These calculated values have been blurred a little, so none is exact.

If approximate PBE0 is used for N on O's site next to interstitial H in beta-Ga2O3 (C2/m), the resulting complex binding energy (positive means attraction) for N_O•• + H_i• → (N_O-H_i)••• is about -0.13 eV.
For Mg on Ga's site next to a vacancy of As in zinc-blende GaAs (F-43m) (remark: v_As can rearrange into a lower defect), the complex binding energy (positive means attraction) for Mg_Ga′ + V_As′ → (Mg_Ga-V_As)′′ at the approximate r2SCAN level of theory is 0.40 eV.
Entry for a tin–lutetium defect pair (SnHf–LuHf) in baddeleyite-type HfO2: approximate HSE06 complex binding energy (positive means attraction) for Lu_Hf′ + Sn_Hf′′ → (Lu_Hf-Sn_Hf)′′′ = about -0.42 eV.
System: Bi on Si's site next to Te on Si's site in diamond cubic Si (Fd-3m); functional: approximate HSE06; complex binding energy (positive means attraction) for Bi_Si• + Te_Si•• → (Bi_Si-Te_Si)•••: about -0.68 eV.
Method: approximate PBE0; property: complex binding energy (positive means attraction) for Ge_Y• + Si_Y• → (Ge_Y-Si_Y)••; structure: a silicon–germanium defect pair (SiY–GeY) in bixbyite Y2O3; value: 0.4 eV.
Going by approximate HSE06, the complex binding energy (positive means attraction) for Cl_O• + Si_Al• → (Cl_O-Si_Al)•• for a silicon–chlorine defect pair (SiAl–ClO) in α-Al2O3 should be -0.3 eV.
Note that the approximate PBE0 complex binding energy (positive means attraction) for N_O•••• + V_O•• → (N_O-V_O)•••••• for N on O's site next to a vacancy of O in rhombohedral LaAlO3 (R-3c) (remark: N_O–v_O(+6) may not be converged) is -0.12 eV.
The approximate r2SCAN functional places the complex binding energy (positive means attraction) for Li_Ga′ + V_O•• → (Li_Ga-V_O)• for Li on Ga's site next to a vacancy of O in β-Ga2O3 (C2/m) at 2.46 eV.
We report the approximate HSE06 complex binding energy (positive means attraction) for Al_Hf′ + N_O•••• → (Al_Hf-N_O)••• for a nitrogen–aluminum defect pair (NO–AlHf) in HfZrO4 (Pc, #7, chemically ordered alloy) as about 2.86 eV.
